Machine-learning estimates for real and hypothetical materials (not simulated directly)

formula  symmetry  theory  result
monoclinic Ag₂Cr₃NbS₈(001)  P2/m, #10  ML-r2SCAN+rVV10  surface energy γ 0.66 J m-2
Hf4MoPd3  P4/mmm  ML-PBEsol with spin–orbit coupling  electron-phonon resistivity at 300 K 33.6 μΩ cm